# A fitted model's guesses (not simulated directly)

crystal, functional, remark, result
bilayer YPS4, ML-r²SCAN+rVV10, this method failed a lab check, work of adhesion (Wad) 0.217 J m⁻²
P6422 TaSi2(0001) on I-42d SiO2(110), ML-r²SCAN+rVV10, this method failed a lab check, ideal work of separation (W_sep) 1.95 J m⁻²